These calculated values have been blurred a little, so none is exact.

The entry for NbPd3 on InAlAs2(110) (remark: this method failed its lab check) records the approximate r2SCAN with HSE06 band edges φ_Bn as 0.54 eV.
Applied to the (N(i) + N(i)) complex in aluminum nitride (AlN), approximate PBE0 gives the binding energy E_b (> 0 is attractive) for N(i)^{+} + N(i)^{+} -> (N(i)–N(i))^{2+} as about 1.89 eV.
For the conduction band discontinuity ΔE_c (positive if higher in BeO) of the BeO(11-20) [P63mc]/GaSb(110) [F-43m] heterojunction, approximate r2SCAN+rVV10 with HSE06 band edges yields 5.49 eV.
If approximate r2SCAN+rVV10 with HSE06 band edges is used for the Cs2PtC2(10-10) [P-3m1]/GaAs(110) [F-43m] heterojunction, the resulting conduction band discontinuity ΔE_c (positive if higher in Cs2PtC2) is about 1.49 eV.
With exchange and correlation described by approximate DFT (r2SCAN), the dopant energy at the interface relative to that in bulk In0.5Al0.5As for Se in place of As or P at the interface of In0.5Al0.5As on InP(001) (0.72×10¹⁴ per cm²) is about -0.15 eV.
Note on the Ba3SiO5(112) [I4/mcm]/LiI(110) [Fm-3m] heterojunction: conduction band discontinuity ΔE_c (positive if higher in Ba3SiO5) with approximate r2SCAN+rVV10 with HSE06 band edges is 0.9 eV.
The approximate r2SCAN (VASP, relaxed, k points: 3) prediction for the electron injection barrier shift of Se_Si in the film at the a-Ti0.50Si0.50/Si interface (wide sample 3, site 6, coordination: 7 Ti, 2 Si) is 0.0 eV.
Checked the approximate r2SCAN+rVV10 with HSE06 band edges valence band discontinuity ΔE_v (positive if higher in MoTeS) for monolayer PtSeS stacked on monolayer MoTeS (remark: this method failed a lab check: barrier for holes) and got 0.51 eV.
For reference, the approximate r2SCAN+rVV10 with HSE06 band edges valence band discontinuity ΔE_v (positive if higher in MgPSe3) for the MgPSe3(0001) [R-3]/C(111) [Fd-3m] heterojunction is about -0.1 eV.
According to approximate hybrid DFT (HSE06), the binding energy E_b (> 0 is attractive) for neutral pair from neutral constituents for the (Li(Zn) + Sn(In)) complex in IGZO (InGaZnO4) (P2/m, compositionally ordered alloy) equals 2.71 eV.
